Rough figures, taken from calculations and perturbed at random

With approximate r2SCAN, we obtain for Sb interstitial [+1] in ZnTe (F-43m) (zinc-blende) a long-range migration barrier (in all three dimensions) of 0.72 eV. With approximate HSE06, we obtain for the Mg_Si substitutional defect directly beside C occupying one N site in β-Si3N4 (remark: C_N–Mg_Si can rearrange into a lower defect) a transition level above valence band (-2/-3) of 3.76 eV. With approximate HSE06, we obtain for the nearest-neighbour pair of the F_O substitutional defect and substitutional N on the O site in alpha-Al2O3 (R-3c) (remark: F_O–N_O(+4) may not be converged; the host may rearrange around F_O–N_O(+4)) a binding energy (positive if they attract) (F_O(+1) + N_O(+3) → F_O–N_O(+4)) of -0.95 eV. Calculations on the first-neighbour pair formed by a vacancy left by a missing Zr atom and an empty O lattice site in monoclinic ZrO2 with approximate HSE06 (remark: v_Zr can rearrange into a lower defect) yield a binding energy (positive if they attract) (v_O(+2) + v_Zr(-4) → v_O–v_Zr(-2)) of 3.03 eV. Calculations on Sc on Mg's site next to Ti on Mg's site in rock-salt MgO with approximate HSE06 yield a binding energy (positive if they attract) (Sc_Mg(+1) + Ti_Mg(+1) → Sc_Mg–Ti_Mg(+2)) of -0.25 eV. Calculations on a C atom occupying a Si site paired with F substituting for C in 4H-SiC (P63mc) with approximate HSE06 yield a fixed-charge binding energy for C_Si(0) + F_C(+3) → C_Si–F_C(+3) of 1.9 eV. Calculations on a complex of gallium on the zinc site and a missing oxygen atom in wurtzite ZnO with approximate HSE06 yield a binding energy when E_F lies at the valence band's top of -0.91 eV. Calculations on gold at a silicon site in diamond cubic Si with approximate HSE06 yield a +1/0 ionization level above the VBM of -0.17 eV. Calculations on diffusing Al interstitials with charge +3 in diamond with approximate r2SCAN yield a migration barrier (in all three dimensions) of 1.43 eV. With approximate HSE06, we obtain for a F_O substitution paired with Si substituting for Y in C-type Y2O3 a complex binding energy for total charge -2 of 1.02 eV. With approximate r2SCAN, we obtain for mobile interstitial C in the -2 charge state in YF3 (Pnma) (orthorhombic, unpaired electrons: 2) a migration barrier (along [0 0 1]) of 1.11 eV. Calculations on the N_As-Te_As complex in zinc-blende GaAs (F-43m) with approximate HSE06 yield a E_B (neutral) of 0.21 eV.